Predictions of a model fitted to DFT for known or invented materials (not first-principles results)

Calculations on Nb56In4Pd3Rh (P-4m2) with ML-r2SCAN meta-GGA yield an intraband plasma frequency of 3.5 eV.
With ML-r2SCAN meta-GGA, we obtain for TaWZn6 (Pmm2) an intraband plasma frequency of 3.7 eV.
With ML-r2SCAN meta-GGA, we obtain for Co₃ZnGa₃ (Pmmm, #47) an intraband plasma frequency of 3.0 eV.
With ML-r2SCAN meta-GGA, we obtain for Pd₅PtAs (P4/mmm, #123) an intraband plasma frequency of 4.8 eV.
With ML-r2SCAN meta-GGA, we obtain for LaPdCuSn₂ (P2₁/m, #11) an intraband plasma frequency of 4.9 eV.
With ML-r2SCAN meta-GGA, we obtain for V₄AuGeC₂ (P-6m2, #187) an intraband plasma frequency of 3.3 eV.
Calculations on Pd₂InAl₂ (P-3m1, #164) with ML-r2SCAN meta-GGA yield an intraband plasma frequency of 5.9 eV.
Calculations on MgCu3Ru2 (P4/mmm) with ML-r2SCAN meta-GGA yield an intraband plasma frequency of 5.0 eV.
Calculations on ordered Hf₀.₅Ti₁.₅In (P4/mmm, #123) with ML-r2SCAN meta-GGA yield an intraband plasma frequency of 2.5 eV.
Calculations on HfRhAl (P-62m) with ML-r2SCAN meta-GGA yield an intraband plasma frequency of 3.4 eV.
With ML-r2SCAN meta-GGA, we obtain for YFe2Sn2B (P4/mmm) an intraband plasma frequency of 2.6 eV.
With ML-r2SCAN meta-GGA, we obtain for Mo₃Co₄Ga (I4/mmm, #139) an intraband plasma frequency of 3.1 eV.